* Pr0.5Ti0.5N1.17/4H-SiC: ML-r2SCAN with hybrid band edges (remark: a learned potential made the glass; this method failed a lab check; 4f levels left out) electron barrier -0.56 eV
* Sc0.7B0.3O0.6N0.6/GaN: ML-r2SCAN with hybrid band edges (remark: a learned potential made the glass; this method failed a lab check) electron barrier 1.39 eV